NaAsTeO6 (P-31c) | ML-DFT (r2SCAN) | m* of holes parallel to the (001) plane: 10.0 m_e
Nb4NiMn2Fe (R-3m) | ML-DFT (r2SCAN) | interband imaginary permittivity ε″ at 2 eV: 30.9
Zr2Rh6Al (P-3m1) | ML-DFT (r2SCAN) | elastic constant C44: 57.2 GPa
Sc6Ge2Sb2W6Au (C2/m) | ML-DFT (r2SCAN) | interband imaginary permittivity ε″ at 1.25 eV: 25.1
C24H21F2AsO3 (P1) | ML-r2SCAN+rVV10 | predicted hydrostatic deformation potential of the lowest direct gap (dE/d ln V): 0.79 eV
Li2Sr2Si5O13 (P1) | ML-DFT (r2SCAN) | Young's modulus E: 100 GPa
K3Bi(AsO4)2 (P-3m1) | ML-r2SCAN shifted to the HSE06 gap + SOC | threshold energy for direct absorption of 1 per micrometer: 4.18 eV
Pd3AgAu2 (Cmmm) | ML-DFT (r2SCAN) | total solar absorptance of an opaque surface: 35.3 %
Sr3PN (Pnma), temperature: 300 K | ML-r2SCAN+rVV10 | lattice thermal conductivity κ_L: 2.02 W/m-K
ZnCF6 (R-3) | ML-DFT (r2SCAN) | maximum ω_LO(Γ): 1199 cm^-1
LaMgNi4Bi2As2 (P3m1) | ML-DFT (r2SCAN) | E_coh with spin-orbit coupling: 3.70 eV/atom
K6Np4PaTaTe12 (C2/m) | ML-DFT (r2SCAN) | total density of states (TDOS) at E_F: 0.313 per eV per atom
Ga13H18O2 (P-1) | ML-r2SCAN+rVV10 | hole density-of-states effective mass: 3.46 m_e
Pm-3m TmTl(111) on Fm-3m Fe3Al(100) | ML-r2SCAN+rVV10 | shortest interfacial contact distance: 2.65 Å
MoIrGe24Si32P6 (P1) | ML-DFT (r2SCAN) | net magnetic moment μ: 0.006 μB per atom
Sc2Co2IrPt2 (R-3m) | ML-DFT (r2SCAN) | reflectance trough wavelength: 522 nm
CsPa3O8 (R-3m), at 300 K | ML-DFT (r2SCAN) | isochoric heat capacity Cv: 2.09 MJ/(m³ K)
BaCa2SnSe4 (P2/m) | ML-r2SCAN+rVV10 | elastic constant C33: 82 GPa
VPd5 (C2/m) | ML-DFT (r2SCAN) | reflectance at the dip minimum: 64.7 %
Sb(0001) on V-ended V2AlC(0001) (211 MAX structure) | ML-r2SCAN+rVV10 | metal–substrate distance: 2.26 Å
MgTaNbO6 (P-31c) | ML-r2SCAN shifted to the HSE06 gap | threshold energy for direct absorption of 10 per micrometer: 5.20 eV
Ba4Ti3Cu3As6Pd6 (Pmm2) | ML-DFT (r2SCAN) | average imaginary part of the interband relative permittivity (800–2500 nm): 14.9
Zn2Sn3O8 (R-3m) | ML-r2SCAN + SOC | linear spin-splitting coefficient of the conduction band: 0.0000 eV Å
YGaTe3 (C2/m) | ML-r2SCAN + SOC | valence-band spin-splitting energy: 0.00 meV
Cs3IO5 (Cmcm) | ML-hybrid DFT (HSE06) | predicted min. direct gap (incl. SOC): 3.91 eV
antiferroelectric PbZrO3(001)/rhombohedral Al2O3(0001) interface, lattice match 2 | ML-r2SCAN+rVV10 | interface dipole potential: -0.47 eV
Sr2Ge (Pnma), Sb at the Ge position (SbGe) | ML-r2SCAN with HSE06 band edges (remark: further charges may be stable) | E_CBM - E(0/+1): 0.00 eV
Mg3Cu11 (Immm) | ML-DFT (r2SCAN) | interband imaginary permittivity ε″ at 3 eV: 7.64
YTa2O2N3 (P2_1/c) | ML-HSEsol | net magnetic moment μ: 0.000 μB per atom
Ca8Au2In (C2/m) | ML-DFT (r2SCAN) | S-wave velocity V_S: 1.90 km s⁻¹
Rb2BaZn2O4 (P2_1/c) | ML-DFT (r2SCAN) | predicted smallest direct gap: 2.39 eV
MgBeZn2HgS5 (I-4m2) | ML-DFT (r2SCAN) | zero-point energy correction: 44.4 meV per atom